Surrogate-model predictions

## CdTe, Ge_i migration, q=0
ML-r²SCAN results
migration barrier: 0.55 eV

## ZnO, Cu_i-Zn_i
ML-HSE results
binding energy (positive if they attract) (Cu_i(+2) + Zn_i(+2) → Cu_i–Zn_i(+4)): -1.49 eV

## YOF (R-3m), Sb migration by the interstitial mechanism, rhombohedral, charge +5
estimated HSE results
migration barrier: 3.01 eV

## monoclinic ZrO2, As_O-Mg_Zr
ML-HSE results
binding energy (positive if they attract) (As_O(+3) + Mg_Zr(-2) → As_O–Mg_Zr(+1)): 2.74 eV

## GaN, Si_Ga-Cu_i
ML-HSE results
remark: shallow levels aren't counted
transition level above valence band (+2/0): 2.55 eV

## cubic Y2O3 (#206), Mo_Y-Se_O
surrogate HSE results
remark: shallow levels aren't counted
transition level below conduction band (+1/0): 1.79 eV

## m-HfO2, Li_Hf-Ta_Hf
ML-predicted HSE results
binding energy (positive if they attract) (Li_Hf(0) + Ta_Hf(+1) → Li_Hf–Ta_Hf(+1)): 0.23 eV

## 3C-SiC, vacancy-mediated nitrogen diffusion on the silicon sublattice, q=+1
ML-predicted HSE results
migration barrier: 7.38 eV

## diamond cubic Si (Fd-3m), P on Si's site next to interstitial Mn
ML-HSE results
remark: shallow levels aren't counted
transition level above valence band (+1/0): 0.87 eV

## antiferrodistortive SrTiO3, Ag_Ti-Cd_Sr
ML-HSE results
binding energy (positive if they attract) (Ag_Ti(-1) + Cd_Sr(0) → Ag_Ti–Cd_Sr(-1)): 0.22 eV

## WC-type TaN, vacancy-mediated ruthenium diffusion on the nitrogen sublattice
surrogate r²SCAN results
migration barrier: 4.98 eV

## diamond (C), Ag_C-Si_C
estimated HSE results
binding energy (positive if they attract) (Fermi level at the conduction band's bottom): -0.99 eV

## zinc-blende SiGe, C_Ge-V_Ge, ordered alloy phase
estimated HSE results
remark: shallow levels aren't counted
transition level below conduction band (0/-1): 0.61 eV

## alpha-quartz SiO2 (P3221), P on O's site next to Zr on Si's site
surrogate HSE results
binding energy (positive if they attract) (P_O(0) + Zr_Si(0) → P_O–Zr_Si(0)): 0.33 eV

## CuAu-I ordered InGaAs2, substitutional magnesium on the gallium site adjacent to a vanadium interstitial defect, ordered alloy phase
surrogate HSE results
binding energy (positive if they attract) (Fermi level at mid-gap): 0.85 eV

## c-BN, Ge_B-O_N
ML-estimated HSE results
binding energy (positive if they attract) (Ge_B(+1) + O_N(+1) → Ge_B–O_N(+2)): -1.1 eV